Surrogate-model predictions

According to ML-DFT-HSE06, the cadmium–vacancy pair moving on the gallium sublattice in β-Ga2O3 (charge state -4) has a migration barrier of 2.02 eV.